Values estimated by a neural network for materials that may not exist

formula & symmetry & theory & effective g$_{33}$ along the optimum direction [mV m/N] \\
\hline
ordered ZnTe$_{0.25}$S$_{0.75}$ & R3m & ML-r2SCAN+rVV10 and r2SCAN & 17 \\
GaSiCN & P3 & ML-r²SCAN & 17 \\
BaSrNa2S2F2 & P4mm & ML-r²SCAN & 48 \\
Cs$_{2}$Se$_{2}$ & P-62m & ML-r2SCAN+rVV10 and r2SCAN & 58 \\